Estimates, from a fitted model

Columns: ML-estimated volume per atom [Å³ per atom]; ML-estimated enthalpy of formation [eV per atom]
Na3Al2As3 is 23.2 -0.62
BiP is 25.9 -0.02
TiSO is 14.86 -2.3
Si5H6P2Cl10O4 is 21.1 -1.3
CsNd(PSe3)2 is 29.0 -1.0
Mn3O3N2 is 11.62 -1.2
In5Rh6Si2 is 16.23 -0.61
KRbSiF6 is 15.66 -3.4
Ge2As3 is 22.9 -0.09
TaSi2H6O2Cl3 (P-1) is 16.27 -1.0
KB6H2SeF6 is 13.45 -1.6
Ba0.9Sr0.1RuS3 is 21.7 -1.2